Output of a DFT surrogate for known or invented materials

F-43m TiPtGe(100) on I4/mmm Sr2TiO4(001); ML-r²SCAN+rVV10 (remark: this method failed a lab check); work of separation W_sep: 1.32 J m-2
amorphous As75Al25 oxynitride with 30% N; ML-HSE06 (remark: a learned potential made the glass); estimated electronic band gap taking tail states into account: 3.51 eV
BaEr2TiCo2Bi2O11 [No. 14]; ML-r²SCAN+U (remark: 4f levels left out); estimated band gap: 2.30 eV
amorphous SiO2–BeHf interface; ML-r2SCAN (remark: a learned potential made the glass; this method failed a lab check); gate electrode EWF: 3.71 eV
YZr3Rh [P21/m], (100) surface; ML-r2SCAN; WF: 3.13 eV
Au8GaSb2 (010) surface [No. 12]; ML-r2SCAN; surface formation energy: 0.57 J m-2
Sc2Ru3W [P63]; ML-r2SCAN; heat of formation: -0.38 eV atom⁻¹
a-Y0.77Ga0.23O1.5; ML-r²SCAN+rVV10 (remark: a learned potential made the glass); per-atom formation energy: -3.43 eV atom⁻¹
BaMg2MnTe4 [No. 63]; ML-HSE06; estimated band gap: 1.93 eV
Cd4GeTe2S7 [No. 1]; ML-r²SCANh; estimated band gap: 2.05 eV
a-Mg0.54Se0.46; ML-r2SCAN (remark: a learned potential made the glass); static dielectric constant: 10.9
amorphous SiO2/HfO2 stack with an oxide layer whose cations are 75% molybdenum and 25% boron; ML-r2SCAN (remark: a learned potential made the glass; this method failed a lab check; the HfO2 is largely crystalline); threshold voltage shift ΔVth: -0.229 V
C14H14Sn [No. 2]; ML-r²SCAN+rVV10; shear elastic modulus: 4.85 GPa
Sr2Cd (10-11) surface [No. 194]; ML-r2SCAN; surface formation energy: 0.46 J m-2
amorphous SiO2/HfO2 with an oxide layer of 75% Eu and 25% Ga; ML-r2SCAN (remark: a learned potential made the glass; this method failed a lab check; the HfO2 is largely crystalline); threshold voltage shift ΔVth: -0.326 V
Pd [No. 225], Mn at infinite dilution; ML-r2SCAN; heat of solution ΔH_sol from the pure element: -1.64 eV